- Lu2 O5 Se2 Ti2 in R3m, no. 160: ML-HSE06 hybrid DFT predicted VBM–CBM gap 1.0 eV
- amorphous aluminum germanium calcium oxide (Al0.62Ge0.31Ca0.07O1.62): ML-r2SCAN with HSE06's shift (remark: a learned potential made the glass; this method failed a lab check) predicted optical band gap (Tauc) 4.7 eV
- Zr2Cr2GaSb in Pmm2, (011) surface: ML-r2SCAN meta-GGA γ_surf 1.6 J m-2
- Ba3 Fe2 S9 W1 in P6_3mc, no. 186, at T = 300 K: ML-r2SCAN+U kL (no isotope scattering) 0.9 W/(m·K)
- Ag1 I12 K5 Sn3 in Pm, no. 6: ML-r2SCAN meta-GGA elastic shear modulus 4.9 GPa
- Hf1 Li6 N6 Zr2 in P-3, no. 147: ML-r2SCAN meta-GGA E_f -1.3 eV/atom
- Ba4 La2 Na1 in Cmmm, no. 65, (110) face: ML-r2SCAN meta-GGA vacuum work function 2.4 eV
- YAlO3/CaSnO3 heterostructure on a (001) BiAlO3 substrate: an ML model of a dielectric-dependent hybrid+SOC (remark: this method failed a lab check) hole barrier from YAlO3 into CaSnO3 0.5 eV
- In9 La11 Pt4 in Cmmm, no. 65: ML-r2SCAN meta-GGA intraband plasma frequency 2.4 eV
- InP/In0.5Al0.5As0.75Sb0.25 heterostructure on a (001) In0.75Al0.25As substrate: ML-HSE06+SOC (remark: this method failed a lab check) hole barrier from InP into In0.5Al0.5As0.75Sb0.25 -0.4 eV
- Al3 Hf2 Mn1 in Fd-3m, no. 227, neutral missing aluminum atom, Al-rich regime: ML-r2SCAN meta-GGA E_f 2.5 eV
- Os1 Rh1 S2 Sb1 Te1 in P2_1, no. 4: ML-r2SCAN+rVV10 bulk modulus B 152 GPa
- R-3m KPrS2(10-14) on Cmc21 Al4CO4(010): ML-r2SCAN+rVV10 (remark: this method failed a lab check) separation work 0.7 J m-2
- Cd2 Ge1 N4 Si1 in P2_1, no. 4: ML-r2SCAN meta-GGA low-frequency dielectric constant 11
- RuNb2O6 in P21: ML-HSE06 hybrid DFT predicted VBM–CBM gap 1.7 eV
- ordered In0.4Ga0.6N in P6_3/mmc, no. 194: ML-r2SCAN meta-GGA predicted VBM–CBM gap 0.4 eV
- Fe1 O6 Rb1 Si2 in C2/c, no. 15: ML-r2SCAN+U E_f -2.6 eV/atom
- Bi8 Co1 Pd3 in P2/m, no. 10: ML-r2SCAN meta-GGA resistivity ρ at 300 K 25 micro-ohm cm
- single-layer antimonene/AuAl2(111): ML-r2SCAN+rVV10 work of adhesion W_adh for rigid separation 0.9 J m-2
- amorphous Ge42Sb10Ga5Te43: ML-HSE06 hybrid DFT (remark: a learned potential made the glass) predicted Eg (without band tails) 1.3 eV
- Ag1 Au2 Cs6 I3 in C2/m, no. 12: ML-r2SCAN+rVV10 predicted VBM–CBM gap 1.7 eV
- Zr4BTe3 in R-3m, (02-21) surface: ML-r2SCAN+rVV10 vacuum work function 3.8 eV
- Pm-3m CoAl(100) on P4/mmm TiAl(110), coincidence cell 3: ML-r2SCAN+rVV10 (remark: this method failed a lab check) separation work 5.8 J m-2
- Ag2 Cs1 I3 in Cmcm, no. 63, (011) face: ML-r2SCAN+rVV10 γ_surf 0.2 J m-2